Estimates, from a fitted model

ML-estimated bulk modulus [GPa]
ScCrSn2S7 is 50
Sr6Br4O2 is 38
InYTi2 is 79
Dy2Pt2O7 is 220
LuMn6Ga0.3Ge5.7 is 130
RuOSb6 is 76
Al0.89B1.3Ni0.7 is 180
CeFe2Al9 is 110
LuNi2B6C is 220
K2Zn(SeS3)2 is 19
Ta4Pt3O16 is 220
K0.75Li0.25OH is 24
SbS is 27
BaReF9 is 25
SrReH9 is 26
BSe is 41
GeNb2O7 is 120
Sc0.95V0.05N0.86O0.13 is 200
La2MgPdO6 is 150
Zr5Cu0.6671Pd0.2859Sn3 is 110
Cs2V3S8 is 20
BaRuTeO6 is 80
Ga13Cr4 is 90
CaCeO3 is 120
CsCuPdF5 is 26
MgTiPO is 110
Tc2Cl4O5 is 10
V0.87Rh0.05Ru0.95Sb is 150
Li2Be3(SeO3)4 (space group P-1, no. 2) is 35
K2Ni6O7 is 76
FeSbSe3 is 32
RbNiAs is 33